ML-r2SCAN, quasi-harmonic to first order gives YbTa4Al3Fe3Rh (space group Pm) a r2SCAN-calculated average linear thermal expansivity at T = 300 K of 7.2 ×10⁻⁶ K⁻¹. ML-r2SCAN+rVV10 predicts that trigonal HfSeS (space group P$\bar{3}$m1) has an α$_{V}$/3 at 300 K of 12.2 ×10⁻⁶ K⁻¹.